Estimated by a model fitted to DFT

* MoB2(10-14) (R-3m)/NdGa2(10-11) (P6/mmm) interface: ML-r2SCAN+rVV10 interfacial work of separation 2.8 J m⁻²
* Fm-3m Al(100) on P63/mmc Be(0001): ML-r2SCAN+rVV10 interfacial work of separation 2.2 J m⁻²
* V2C(110)/Al(111) interface: ML-r2SCAN+rVV10 (remark: this method has passed no lab check, and failed one on pairs that react) interfacial work of separation 3.9 J m⁻²
* OsB2(110)/W(110) interface: ML-r2SCAN+rVV10 (remark: this method has passed no lab check, and failed one on pairs that react) interfacial work of separation 5.2 J m⁻²
* TiC(100) (Fm-3m)/PaAs2(001) (P4/nmm) interface: ML-r2SCAN+rVV10 interfacial work of separation 1.1 J m⁻²
* Nb5Si3(110) (I4/mcm)/CrB(010) (Cmcm) interface: ML-r2SCAN+rVV10 interfacial work of separation 4.4 J m⁻²
* Ag3Sn(100) (Pmmn)/MgO(100) (Fm-3m) interface: ML-r2SCAN+rVV10 (remark: this method failed a lab check: work of separation) interfacial work of separation 0.6 J m⁻²
* ZrSi(001) (Cmcm)/SrIn2P2(0001) (P6_3/mmc) interface: ML-r2SCAN+rVV10 (remark: this method failed a lab check: work of separation) interfacial work of separation 2 J m⁻²
* P-3m1 NiTe2(0001) on P-31c Ti3O(0001): ML-r2SCAN+rVV10 interfacial work of separation 2.7 J m⁻²
* Immm CsS(101) on I41/amd TiO2(101): ML-r2SCAN+rVV10 interfacial work of separation 0.6 J m⁻²
* TiAlN2(110) (P4/mmm) [rock salt (100)]/ScPtSb(100) (F-43m) interface: ML-r2SCAN+rVV10 (remark: this method failed a lab check: work of separation) interfacial work of separation 1.3 J m⁻²
* P-6m2 TaN(11-20) on R-3m Bi(01-12): ML-r2SCAN+rVV10 interfacial work of separation 2 J m⁻²
* I41md TaAs(001) on Fm-3m CaO(100): ML-r2SCAN+rVV10 (remark: this method failed a lab check: work of separation) interfacial work of separation 2.8 J m⁻²
* CuInS2(110) (I-42d)/LaScO3(100) (Pnma) interface: ML-r2SCAN+rVV10 interfacial work of separation 1.1 J m⁻²
* Pnnm Ti2Se(100) on Fm-3m DyH2(110): ML-r2SCAN+rVV10 interfacial work of separation 1.8 J m⁻²
* SrPd2(110) (Fd-3m)/KYS2(10-14) (R-3m) interface: ML-r2SCAN+rVV10 (remark: this method failed a lab check: work of separation) interfacial work of separation 1.2 J m⁻²